Estimates, from a fitted model

# ML-estimated formation energy [eV/atom]; ML-estimated atomic volume Ω [Å³/atom]; ML-estimated Young's modulus [GPa]
CsPS₂F₂ = -1.81 25 13.4
RbSn₂ (space group P6/mmm) = -0.27 37 28.0
NdSe₂ = -1.82 24 93
Cd0.31Ca0.69O = -2.67 13.5 169
H₄Pd = 0.10 7.4 52
Sm₂S₃F₂₄ = -2.54 14.6 16.1
Pd₀.₉₄Zn₀.₀₆IrF₆ = -1.54 13.2 39.3
Si6Cl4O2 = -1.10 23 37.2